Ru (ruthenium) (P6_3/mmc, #194), Ba as a dilute alloying solute / ML-r²SCAN / solution enthalpy referenced to the pure solute element 6.1 eV
iron diselenide (101) (Pnnm) with a copper antimony disulfide (001) (Pnma) overlayer / ML-r2SCAN+rVV10 with HSE06 band edges / VBM of CuSbS2 relative to FeSe2 -0.1 eV
C14H6N6Se (P1, #1) / ML-r²SCAN / ε∞ 3.7
NiSn2(110) surface (Cmce, #64) / ML-r²SCAN / work function φ 4.5 eV
Sr3NF3 (P2_1/m, #11), strontium interstitial (Sr_{i}) / ML-DD-RSH-CAM (remark: further charges may be stable) / (+1/0) CTL above the VBM 3.7 eV
Ba4Si3O10 (I4/mmm), (100) surface, from the bulk band edges / ML-HSE06 / ionisation energy 5.1 eV
Rb3TlNd4Te8 (R-3m), at 300 K / ML-r2SCAN+rVV10 / kL (no isotope scattering) 1.1 W/mK
Td-MoTe2–single-layer bismuth telluride interface / ML-r2SCAN+rVV10 with HSE06 band edges (remark: this method failed a lab check) / Schottky barrier Φn -0.2 eV
interface of Al0.6875In0.3125N with Ga0.75Al0.25N, coherently strained to (0001)-oriented In0.375Al0.625N / ML-HSE06 + spin-orbit coupling (remark: this method failed a lab check) / CBM of Al0.25Ga0.75N relative to In0.3125Al0.6875N 0.3 eV
Hf2Cr4Si5 (Ibam, #72) / ML-r²SCAN / unscreened plasma frequency 1.7 eV
K3Ac2BiSe6 (C2/m, #12) / ML-r2SCAN+rVV10 / electron band mass 0.8 m0
a-ZrO2–crystalline WYN2 interface, interfacial oxygen 7 nm⁻² / ML-r²SCAN (remark: a learned potential made the glass) / unrelaxed W_sep 3.9 J/m^2
InAlN2 (Pna2_1, #33), hydrogen interstitial defect (H_{i}) / ML-HSE06 (remark: further charges may be stable) / (+1/0) CTL above the VBM 2.7 eV
KLi2FeO3 (Cmcm), V on Fe's site / ML-HSE06 (remark: further charges may be stable) / (0/−1) CTL above the VBM 3.9 eV
Mg2SnO2I2 (R-3m, #166) / ML-G0W0 with spin-orbit coupling / predicted band-gap energy 2.9 eV
YInN2 (Pna2_1, #33) / ML-r²SCAN / incompressibility 122 GPa
Sb2OS2 (antimony oxysulfide) (P-1, #2), substitutional tellurium impurity at the antimony site (Te_{Sb}) / ML-HSE06 (remark: further charges may be stable) / (+1/0) CTL above the VBM 1.9 eV
Ni4BeO5(021) surface (C2/m, #12), from the bulk band edges / ML-HSE06 / ionisation energy 5.9 eV
Co6Ni13Pt3(101) surface (I-42m, #121) / ML-r²SCAN / specific surface energy 2.3 J/m^2
interface of Mg0.5625Zn0.4375Se with In0.3125Al0.125Ga0.5625As, coherently strained to (001)-oriented CdTe / ML-HSE06 + spin-orbit coupling (remark: this method failed a lab check) / VBM of Zn0.4375Mg0.5625Se relative to In0.3125Al0.125Ga0.5625As -1.2 eV
amorphous Fe80Al12Nb8 alloy (at.%) / ML-r²SCAN (remark: a learned potential made the glass) / formation energy E_f 0.1 eV atom⁻¹
Ni7Ga (P-6m2), neutral Ni vacancy, Ni-rich / ML-r²SCAN / formation energy 1.0 eV
GaSi4B2As3 (R3m, #160) / ML-r²SCAN / incompressibility 104 GPa
Sr3CaH4Br4 (P4mm, #99) / ML-r2SCAN+rVV10 / predicted band-gap energy 4.1 eV
CeTh6HfO16 (F-43m, #216) / ML-r²SCAN / shear modulus 84 GPa
SrTa2F11 (Ibam, #72) / ML-r²SCAN / unscreened plasma frequency 0.4 eV
I4/mmm TiAl3(001) on P63mc BeO(11-20) / ML-r2SCAN+rVV10 with HSE06 band edges (remark: this method failed a lab check) / Schottky barrier Φn 4.5 eV
titanium(10-11)–single-layer arsenene interface / ML-r2SCAN+rVV10 / unrelaxed work of adhesion 5.3 J/m^2
Ru3Cu (P-6m2), (10-10) surface / ML-r²SCAN / DFT-r2SCAN H2O adsorption energy -0.6 eV
ScZrAgGa (F-43m, #216) / ML-r²SCAN / incompressibility 102 GPa
interface of Ge0.3125Si0.6875 with Ge0.78125Si0.21875, coherently strained to (001)-oriented Si0.875Ge0.125 / ML-HSE06 + spin-orbit coupling (remark: this method failed a lab check) / VBM of Si0.6875Ge0.3125 relative to Si0.21875Ge0.78125 -0.5 eV
CsK2MgF5 (Immm) / ML-r²SCAN / hole mass 9 m0